Rough figures, taken from calculations and perturbed at random.

For reference, the approximate r²SCAN migration barrier (in all three dimensions) for Br migration by the interstitial mechanism in Y3Al5O12 (Ia-3d, garnet, charge +1) is 1.1 eV.
Approximate HSE migration barrier (in all three dimensions) for ruthenium interstitial migration in Sc₂O₃ (Ia3̄, No. 206, bixbyite, q = +1, unpaired electrons: 1): about 2.41 eV.
According to approximate HSE, the migration barrier (in all three dimensions) for Mo migration by the interstitial mechanism in Y2O3 (Ia-3, bixbyite, charge +2, unpaired electrons: 2) (remark: If the spin changes on the way, to 4 unpaired electrons, the barrier in r2SCAN could be as low as 2.21 eV; If the spin changes on the way, to 4 unpaired electrons, the barrier in HSE06 could be as low as 2.28 eV) equals 2.90 eV.
The approximate r²SCAN migration barrier (along [0 0 1]) for gold interstitial migration in Si₃N₄ (P6₃/m, No. 176, β-phase, q = -1) is 0.09 eV.
System: C migration by the interstitial mechanism in Al2O3 (R-3c, corundum, charge +4) (remark: r2SCAN's barrier changed by +0.65 eV from the smaller supercell to the larger, so it may not be converged in the cell's size); functional: approximate HSE; migration barrier (in all three dimensions): 3.91 eV.
Next is vacancy-mediated magnesium diffusion on the titanium sublattice in TiC (Fm3̄m, No. 225, rock-salt) (remark: The search reached its limit of time before it had tried every likely hop, so a lower path is likelier than usual; In r2SCAN the search met a form with two or more host atoms on other elements' sites, 3.7 eV under the path's top; The C atoms round a vacancy of Ti can bond to each other in many ways, of which a search meets only some), where approximate r²SCAN puts the migration barrier (in all three dimensions) at 6.45 eV.
For Na migration by the vacancy mechanism in CaF2 (Fm-3m, fluorite-type, on Ca's site, paired with a vacancy of Ca, charge -3) (remark: The guest and the vacancy have formal charges of one sign, so they may repel, and be kept together only by the definition), the migration barrier (in all three dimensions) at the approximate r²SCAN level of theory is 2.27 eV.
We consider boron interstitial migration in ZrSiO₄ (I4₁/amd, No. 141, zircon-type, q = -1), for which the approximate HSE migration barrier (in all three dimensions) is about 1.44 eV.
For the migration barrier (in all three dimensions) of silicon interstitial migration in GeO₂ (P3₁21, No. 152, α-quartz, q = 0) (remark: r2SCAN's barrier changed by +0.45 eV from the smaller supercell to the larger, so it may not be converged in the cell's size; In r2SCAN a form with the displaced host atom further from the guest, or the host further rearranged, lies up to 0.1 eV below the lowest compact form; At the highest saddle the closed shell isn't the lowest electronic state), approximate r²SCAN yields 3.51 eV.
For palladium interstitial migration in AlN (q = 0), we find the approximate r²SCAN migration barrier (within the (0 0 1) plane) to be about 1.02 eV.
